Approximate values: calculated results with some random noise added.

Using approximate HSE06 + spin-orbit coupling, we find that the E_seg relative to the bulk for S for Ge in plane 1 (site 7, with 3 Ti, 1 Ge and 2 Si as neighbours) at a contact of amorphous Ti0.50(Si,Ge)0.50 on Si0.5Ge0.5, wide sample 2 is about -2.33 eV.
Approximate r2SCAN+rVV10 | monolayer ZrS2 supported on Sn(101) | work of adhesion W_adh for rigid separation | 0.18 J/m²
Based on approximate r2SCAN+rVV10 with HSE06 band edges, the Schottky barrier to the conduction band for a Ti9Se2(010) contact on KPrTe2(10-14) (remark: this method failed a lab check: a barrier's change between two metals on one substrate; 4f levels left out) is estimated at about 0.27 eV.
For a Ca–S defect pair (Ca_Al–S_N) in aluminium nitride, the pairing energy (positive if bound) for Ca_Al^{•} + S_N^{•} -> (Ca_Al–S_N)^{••} at the approximate PBE0 level of theory is -0.2 eV.
